interface of InP0.25As0.75 with Al0.5In0.5As, (110) orientation, at the in-plane lattice constant of Ge | ML-HSE06 + spin-orbit coupling (remark: this method failed a lab check) | conduction band discontinuity ΔEc (positive if higher in In0.5Al0.5As) 0.51 eV
Bi2CuNiO6 in No. 93 | ML-r²SCAN+U and HSE06 | static dielectric constant ε0 20.8
tetragonal Pd4S(100)/cubic ZrC(100) stack | ML-r²SCAN+rVV10 (remark: this method failed a lab check) | work of separation (WoS) 3.22 J m-2
Fe12O29 in No. 12 | ML-r²SCAN | estimated band gap 0.00 eV
amorphous Si-Sc-Ta-O (cation ratio Si:Sc:Ta = 56:26:18) | ML-HSE (remark: a learned potential made the glass) | estimated Eg including tail states 5.30 eV
YPt3/ZnO(000-1) metal-semiconductor junction | ML-r²SCAN | γ_int -0.27 J m-2
Ba2CaWO6 in I4/m, (101) surface, from the bulk band edges | ML-HSE | E_vac − E_VBM 4.08 eV
amorphous nickel-silicon-boron (82 at.% Ni, 13 at.% Si and 5 at.% B) | ML-r²SCAN (remark: a learned potential made the glass) | density ρ 8.27 g/cm³
amorphous tellurium-sulfur (59 at.% Te and 41 at.% S) | ML-r²SCAN+D3 (remark: a learned potential made the glass) | energy of formation (E_form) 0.10 eV/atom
Cu9Al27BiAs17Se18 in Pmm2 | ML-r²SCAN | clamped-ion permittivity ε∞ computed with the r2SCAN functional 7.83
Cu6Ga5 in No. 12 | ML-r²SCAN | ΔHf -0.05 eV/atom
Li3NbO4 in No. 2 | ML-r²SCAN | compression modulus 95 GPa